{"compound": "R-3m RbTbS2(10-14) on Fm-3m Au(111)", "method": "ML-r2SCAN+rVV10", "remark": "this method failed a lab check", "work of separation (WoS) [J m⁻²]": 0.97}
{"compound": "P63/mmc Nb2AlC(0001) on F-43m BAs(110)", "method": "ML-r2SCAN+rVV10", "remark": "this method failed a lab check", "work of separation (WoS) [J m⁻²]": 3.52}
{"compound": "tetragonal Ti5Se4 (110) on cubic GaAs (100)", "method": "ML-r2SCAN+rVV10", "remark": "this method failed a lab check", "work of separation (WoS) [J m⁻²]": 0.91}
{"compound": "cubic PrN (100) on zinc-blende BN (110)", "method": "ML-r2SCAN+rVV10", "remark": "this method failed a lab check", "work of separation (WoS) [J m⁻²]": 0.87}
{"compound": "Fm-3m Ni(111) on Pmmn RuB2(110), fit 3", "method": "ML-r2SCAN+rVV10", "remark": "this method failed a lab check", "work of separation (WoS) [J m⁻²]": 4.29}
{"compound": "trigonal GaPO4 (0001) on tetragonal BaSe3 (001)", "method": "ML-r2SCAN+rVV10", "remark": "this method failed a lab check", "work of separation (WoS) [J m⁻²]": 0.97}
{"compound": "hexagonal BeO (10-10) on cubic SiC2N4 (100), lattice match 2", "method": "ML-r2SCAN+rVV10", "remark": "this method failed a lab check", "work of separation (WoS) [J m⁻²]": 0.99}
{"compound": "P21212 Pd7Se4(010) on I41/amd YSi2(001)", "method": "ML-r2SCAN+rVV10", "remark": "this method failed a lab check", "work of separation (WoS) [J m⁻²]": 3.01}
{"compound": "tetragonal Bi2O2Se (101) on tetragonal TaMoN (001)", "method": "ML-r2SCAN+rVV10", "remark": "this method failed a lab check", "work of separation (WoS) [J m⁻²]": 1.06}
{"compound": "fcc Cu (110) on cubic MnO (100)", "method": "ML-r2SCAN+rVV10", "remark": "this method failed a lab check", "work of separation (WoS) [J m⁻²]": 1.48}
{"compound": "hexagonal InGaO3 (0001) on monoclinic As2Se3 (010)", "method": "ML-r2SCAN+rVV10", "remark": "this method failed a lab check", "work of separation (WoS) [J m⁻²]": 0.38}
{"compound": "P3121 Te(10-10) on Fd-3m ZnGa2O4(100)", "method": "ML-r2SCAN+rVV10", "remark": "this method failed a lab check", "work of separation (WoS) [J m⁻²]": 0.59}
{"compound": "cubic TbHg (110) on orthorhombic ZnSiN2 (010)", "method": "ML-r2SCAN+rVV10", "remark": "this method failed a lab check", "work of separation (WoS) [J m⁻²]": 2.31}
{"compound": "antifluorite Na2O (111) on rhombohedral RbYS2 (11-20)", "method": "ML-r2SCAN+rVV10", "remark": "this method failed a lab check", "work of separation (WoS) [J m⁻²]": 0.61}
{"compound": "P63/mmc Zr(10-10) on Fm-3m GeTe(100), fit 2", "method": "ML-r2SCAN+rVV10", "remark": "this method failed a lab check", "work of separation (WoS) [J m⁻²]": 2.95}
{"compound": "orthorhombic BiNbO4 (010) on tetragonal AlInAs2 (112) [zincblende (110)]", "method": "ML-r2SCAN+rVV10", "remark": "this method failed a lab check", "work of separation (WoS) [J m⁻²]": 0.74}
{"compound": "I4/mcm W5Si3(100) on Im-3m Li(100), fit 3", "method": "ML-r2SCAN+rVV10", "remark": "this method failed a lab check", "work of separation (WoS) [J m⁻²]": 2.07}
{"compound": "Fd-3m Si(100) on Pm-3m CsPbF3(100)", "method": "ML-r2SCAN+rVV10", "remark": "this method failed a lab check", "work of separation (WoS) [J m⁻²]": 1.00}
{"compound": "cubic ErSb (100) on tetragonal LaCuOSe (102)", "method": "ML-r2SCAN+rVV10", "remark": "this method failed a lab check", "work of separation (WoS) [J m⁻²]": 0.99}
{"compound": "cubic BaMoO3 (100) on tetragonal Cu2CdGeSe4 (001)", "method": "ML-r2SCAN+rVV10", "remark": "this method failed a lab check", "work of separation (WoS) [J m⁻²]": 1.08}
{"compound": "orthorhombic Nb2C (100) on monoclinic MoO2 (10-1)", "method": "ML-r2SCAN+rVV10", "remark": "this method failed a lab check", "work of separation (WoS) [J m⁻²]": 3.34}
{"compound": "cubic Fe (110) on orthorhombic TiSi (001)", "method": "ML-r2SCAN+rVV10", "remark": "this method failed a lab check", "work of separation (WoS) [J m⁻²]": 3.77}
{"compound": "trigonal Ge2As2Te5 (0001) on tetragonal Bi2O2Se (103)", "method": "ML-r2SCAN+rVV10", "remark": "this method failed a lab check", "work of separation (WoS) [J m⁻²]": 0.41}
{"compound": "cubic BAs (111)A on rhombohedral RbSmS2 (10-14)", "method": "ML-r2SCAN+rVV10", "remark": "this method failed a lab check", "work of separation (WoS) [J m⁻²]": 0.98}
{"compound": "hexagonal Pr (0001) on PrTaO4 (010) [Pnna]", "method": "ML-r2SCAN+rVV10", "remark": "this method failed a lab check", "work of separation (WoS) [J m⁻²]": 1.61}
{"compound": "I41/amd Sn(110) on P63/mmc Ti(0001), fit 3", "method": "ML-r2SCAN+rVV10", "remark": "this method failed a lab check", "work of separation (WoS) [J m⁻²]": 3.00}
{"compound": "cubic PbSe (100) on monoclinic Ag2SiS3 (001)", "method": "ML-r2SCAN+rVV10", "remark": "this method failed a lab check", "work of separation (WoS) [J m⁻²]": 0.52}
{"compound": "rhombohedral double perovskite Ba2BiSbO6 (01-12) on tetragonal AuI (001)", "method": "ML-r2SCAN+rVV10", "remark": "this method failed a lab check", "work of separation (WoS) [J m⁻²]": 0.27}
{"compound": "I4/mmm Ca4As2O(001) on P-3m1 CaO2H2(0001)", "method": "ML-r2SCAN+rVV10", "remark": "this method failed a lab check", "work of separation (WoS) [J m⁻²]": 0.69}
{"compound": "orthorhombic Sn2S3 (101) on hexagonal GaN (11-20)", "method": "ML-r2SCAN+rVV10", "remark": "this method failed a lab check", "work of separation (WoS) [J m⁻²]": 0.55}
{"compound": "F-43m BeSe(110) on Pm-3m K3AuO(100)", "method": "ML-r2SCAN+rVV10", "remark": "this method failed a lab check", "work of separation (WoS) [J m⁻²]": 0.46}
{"compound": "bct In (001) on rhombohedral RbHoO2 (0001)", "method": "ML-r2SCAN+rVV10", "remark": "this method failed a lab check", "work of separation (WoS) [J m⁻²]": 0.32}